Values estimated by a neural network for materials that may not exist (not calculations).

[ML-r2SCAN+rVV10] ZnHgCuAgI6 (space group C2): electron effective mass m* = 0.37 m0